Estimated by a model fitted to DFT

| formula | theory | remark | work of separation per unit area [J/m²] |
|---|---|---|---|
| Nb4O5(100) covered by V3Ge(110) | estimated r2SCAN+rVV10 | - | 4.44 |
| copper indium oxide (11-20) covered by cobalt aluminate (100) | estimated r2SCAN+rVV10 | - | 1.67 |
| Fm-3m KI(110) on Pca21 HfO2(100) | estimated r2SCAN+rVV10 | - | 0.42 |
| PtCoO2(01-12) covered by tungsten ditelluride (001) | estimated r2SCAN+rVV10 | - | 0.73 |
| cesium germanium iodide (11-20) covered by α-W(110) | estimated r2SCAN+rVV10 | this method failed a lab check: work of separation | 1.37 |
| Cu2CdSiSe4(010) covered by lithium(110) | estimated r2SCAN+rVV10 | this method failed a lab check: work of separation | 0.92 |
| NbGa3(101) covered by Ta4AlC3(0001) | estimated r2SCAN+rVV10 | - | 3.97 |
| ZrIr3(100) covered by YMg(100) | estimated r2SCAN+rVV10 | - | 4.77 |
| potassium hexafluorosilicate (110) covered by PrPt2(110) | estimated r2SCAN+rVV10 | this method failed a lab check: work of separation | 0.77 |
| tungsten diselenide (0001) covered by boron subphosphide (0001) | estimated r2SCAN+rVV10 | - | 0.78 |
| lutetium orthovanadate (100) covered by Th2N2Te(101) | estimated r2SCAN+rVV10 | - | 0.86 |
| rubidium tetrafluoroaluminate (001) covered by platinum(110) | estimated r2SCAN+rVV10 | this method failed a lab check: work of separation | 0.23 |
| titanium(10-10) covered by nickel arsenide (10-11) | estimated r2SCAN+rVV10 | - | 4.13 |
| lithium(110) covered by Hf3AlN(001) | estimated r2SCAN+rVV10 | - | 1.92 |
| zirconium pentatelluride (010) covered by Ti4O5(101) | estimated r2SCAN+rVV10 | - | 1.59 |
| R-3m PdCoO2(01-15) on Fd-3m ZrMo2(111) | estimated r2SCAN+rVV10 | - | 4.64 |